Estimates for ideal, clean interfaces

According to ML-estimated r²SCAN+rVV10, a VIr$_3$(100)/platinum(111) junction has a work of separation of 5.72 J/m².
At the ML-estimated r²SCAN+rVV10 level, an YAg(110)/HgCdTe$_2$(100) [zincblende (110)] junction (remark: this method failed a lab check: work of separation) shows a work of separation of 1.78 J/m².